Estimated by a model fitted to DFT

With ML-predicted r²SCAN+rVV10, we obtain for the Al (111)/rock salt-type ZrN (110) interface (remark: this method has passed no lab check, and failed one on pairs that react) an ideal work of separation (W$_{sep}$) of 2.98 J m⁻².
Calculations on NaInSe$_2$ (01-12)/K$_2$PtS$_2$ (011) with ML-predicted r²SCAN+rVV10 yield a separation work of 0.27 J m⁻².
With ML-predicted r²SCAN+rVV10, we obtain for Pm-3m SmRh(111) on Pm-3m LuPd(110) a separation work of 2.78 J m⁻².
Calculations on PdCoO$_2$ (01-12)/CoSi (110) with ML-predicted r²SCAN+rVV10 yield a separation work of 2.41 J m⁻².
Calculations on I4/mcm Hf2Si(211) on Fm-3m ZrN(100) with ML-predicted r²SCAN+rVV10 yield a separation work of 2.25 J m⁻².
With ML-predicted r²SCAN+rVV10, we obtain for Fm-3m Ag(100) on Fm-3m Rh2P(111) a separation work of 2.19 J m⁻².
With ML-predicted r²SCAN+rVV10, we obtain for SrCu$_2$O$_2$ (100)/AlN (11-20) a separation work of 2.61 J m⁻².
With ML-predicted r²SCAN+rVV10, we obtain for PtSi (011)/cubic LaAlO$_3$ (110) (remark: this method failed a lab check: work of separation) a separation work of 1.47 J m⁻².